## In4O2Mo3 (P6/mmm)
ML-r2SCAN+rVV10 results
formation enthalpy: -0.59 eV/atom

## NaAsS2 (C2/c, no. 15)
ML-hybrid DFT (HSE06) results
formation enthalpy: -0.64 eV/atom

## ordered Mg0.25Cd0.75Te0.375Se0.125S0.5 (C2/c, no. 15)
ML-r2SCAN+rVV10 results
formation enthalpy: -0.84 eV/atom

## Ca2Pt2Sn (P1, no. 1)
ML-DFT (r2SCAN) results
formation enthalpy: -1.00 eV/atom

## Be2MnRh3 (Cmmm, no. 65)
ML-DFT (r2SCAN) results
formation enthalpy: -0.61 eV/atom

## PdTc (Pm-3m, no. 221)
ML-DFT-PBEsol results
formation enthalpy: 0.15 eV/atom

## YScNiRh (F-43m, no. 216)
ML-DFT-PBEsol results
formation enthalpy: -0.60 eV/atom

## Ir3InBa2 (P4/mmm, no. 123)
ML-DFT (r2SCAN) results
formation enthalpy: -0.12 eV/atom

## GeCF8 (C2/c, no. 15)
ML-r2SCAN+rVV10 results
formation enthalpy: -2.26 eV/atom

## LaNb3TcGe2Ir2 (P-6, no. 174)
ML-DFT (r2SCAN) results
formation enthalpy: -0.62 eV/atom

## LiMg2GaS4 (P21/m)
ML-r2SCAN+rVV10 results
formation enthalpy: -1.39 eV/atom

## Sr2EuPdO6 (P21/c, no. 14)
ML-DFT (r2SCAN) results
formation enthalpy: -2.24 eV/atom

## Np2H2Br3Cl (P3m1, no. 156)
ML-r2SCAN+rVV10 results
formation enthalpy: -1.63 eV/atom

## CrTaS4 (P2/m, no. 10)
ML-r2SCAN+rVV10 results
formation enthalpy: -1.06 eV/atom

## ScBi3 (Imm2)
ML-DFT (r2SCAN) results
formation enthalpy: -0.29 eV/atom

## BiMg3O5 (P63/mmc, no. 194)
ML-r2SCAN+rVV10 results
formation enthalpy: -2.20 eV/atom

## Sn2ZnCu3Al4 (P-4m2, no. 115)
ML-DFT (r2SCAN) results
formation enthalpy: -0.06 eV/atom

## Si7TiTa8O24N8 (P1, no. 1)
ML-hybrid DFT (HSE06) results
formation enthalpy: -2.42 eV/atom

## BiCaSe2I (R3m)
ML-r2SCAN+D4 results
formation enthalpy: -1.23 eV/atom

## Y7Pd2Au (Cmc21, no. 36)
ML-DFT (r2SCAN) results
formation enthalpy: -0.55 eV/atom

## Hg3TeS2 (C2)
ML-r2SCAN+D4 results
formation enthalpy: -0.20 eV/atom

## Cs5Gd3Sc2Te5Se5 (Imm2, no. 44)
ML-r2SCAN+rVV10 results
formation enthalpy: -1.76 eV/atom

## Hf2Sn3O10 (Pca21)
ML-DFT (r2SCAN) results
formation enthalpy: -2.62 eV/atom

## GeSSe (P21)
ML-r2SCAN+rVV10 results
formation enthalpy: -0.33 eV/atom

## Er6Ti3Tl2Ge2S17 (C2/m, no. 12)
ML-r2SCAN+rVV10 results
formation enthalpy: -1.71 eV/atom

## ordered Hf0.5Zr1.5InC (P3m1, no. 156)
ML-DFT (r2SCAN) results
formation enthalpy: -0.83 eV/atom

## CoRuAs4 (P2/m, no. 10)
ML-DFT (r2SCAN) results
formation enthalpy: -0.31 eV/atom

## LiZr18Sn2CO5 (Fddd, no. 70)
ML-DFT (r2SCAN) results
formation enthalpy: -1.26 eV/atom

## Mg2IrCo3 (P4/mmm, no. 123)
ML-DFT (r2SCAN) results
formation enthalpy: 0.01 eV/atom

## BiCoO(PO4) (P21/c, no. 14)
ML-r2SCAN+U results
formation enthalpy: -2.00 eV/atom

## RbHf12N15 (P-62m)
ML-DFT (r2SCAN) results
formation enthalpy: -1.75 eV/atom

## Sc3YNb6Pd8 (P1, no. 1)
ML-DFT (r2SCAN) results
formation enthalpy: -0.47 eV/atom